Learned estimates of DFT results (not first-principles results).

crystal; symmetry; system; theory; remark; result
ordered Mg0.75Hg0.25O; Pmn21; vacancy-mediated oxygen self-diffusion, ion charge: -2, path: the easiest; ML-r²SCAN on a learned potential's paths; -; migration barrier 1.26 eV
Sr3SO6(11-20); R-3; -; ML-r²SCAN+rVV10; -; ionization potential 4.04 eV
BaNi2(PO4)2(01-12); R-3; -; ML-r²SCAN+U; -; ionization potential 6.54 eV
BaCo2As2 (barium cobalt arsenide); I4/mmm; -; ML-r²SCAN; -; plasma frequency 3.59 eV
amorphous As15Si11Ge9Se65; -; -; an ML model of a learned potential; -; density 3.71 g/cm³
Mn; I-43m; dilute Ir solute; ML-r²SCAN; -; heat of solution from its element -1.19 eV
GaAs1−xPx (x = 0.6875)/Al0.8125Ga0.1875As0.875P0.125 heterojunction on InP(001); -; -; ML-HSE06 + spin-orbit coupling; this method failed a lab check; electron barrier from the first layer into the second 0.16 eV
trigonal SrMg2As2(0001) on tetragonal BiOI(001); -; -; ML-r²SCAN+rVV10; this method failed a lab check; work of separation 0.33 J/m²